Machine-learning estimates, not calculations

surrogate r2SCAN+rVV10 predicts that P4/nmm BiOI(001) on Fm-3m MgO(100) has a W_sep of 0.33 J/m².